Estimates for ideal, clean interfaces

Ni3N (11-21) on ZrS3 (001); ML-r2SCAN+rVV10 (remark: this method failed a lab check: work of separation); work of separation: 1.31 J/m2
Ag2GeS3 (100) on ScVO4 (100); ML-r2SCAN+rVV10; work of separation: 0.36 J/m2
Fm-3m Fe3Si(110) on Pm-3m YPd3(111); ML-r2SCAN+rVV10; work of separation: 3.12 J/m2
Fm-3m Pt(111) on P-62m Pt2Ge(10-11); ML-r2SCAN+rVV10; work of separation: 3.3 J/m2